Machine-learning estimates, not calculations

At the estimated r²SCAN+rVV10 level, P63/mmc Pt2B(10-10) on Immm CsS(010) (remark: this method failed a lab check: work of separation) shows an interface separation energy of 0.91 J/m2.
According to estimated r²SCAN+rVV10, a Pb(001) coating on TiSi₂(010) (C54 type) (remark: this method has passed no lab check, and failed one on pairs that react) has a work of interfacial separation per unit area of 1.22 J/m2.
At the estimated r²SCAN+rVV10 level, a film of TiAl₃(001) on AlSb(100) (remark: this method failed a lab check: work of separation) shows an interface separation energy of 2.16 J/m2.
At the estimated r²SCAN+rVV10 level, a film of Ti₅Al₂C₃(0001) on Li₂CeP₂(0001) (remark: this method failed a lab check: work of separation) shows an interface separation energy of 2.35 J/m2.
According to estimated r²SCAN+rVV10, a film of YGa₂(10-11) on YGe₃(001) has an interface separation energy of 1.87 J/m2.
At the estimated r²SCAN+rVV10 level, a Ga(010) coating on O-ended delafossite-type PdCoO₂(0001) (remark: this method has passed no lab check, and failed one on pairs that react) shows a work of interfacial separation per unit area of 3.21 J/m2.
At the estimated r²SCAN+rVV10 level, P3221 SiO2(10-10) on Pmc21 InGaN2(010) [wurtzite (10-10)] shows an interface separation energy of 3.05 J/m2.
According to estimated r²SCAN+rVV10, a film of Pd₇Se₂(10-1) on SmSF(001) (remark: this method failed a lab check: work of separation) has an interface separation energy of 1.25 J/m2.
According to estimated r²SCAN+rVV10, a film of CaTiO₃(010) on CuScO₂(11-20) has an interface separation energy of 1.68 J/m2.
According to estimated r²SCAN+rVV10, a NiAl(110) coating on ZrO₂(210) (polar orthorhombic hafnia type) (remark: this method failed a lab check: a work of adhesion's change between two substrates) has a work of interfacial separation per unit area of 1.09 J/m2.
At the estimated r²SCAN+rVV10 level, P21/m HfTe3(001) on Im-3m Cs(100) shows an interface separation energy of 1.04 J/m2.
According to estimated r²SCAN+rVV10, a film of Fe₃Al₂Si₄(010) on Hf₃Si₂(110) has an interface separation energy of 4.65 J/m2.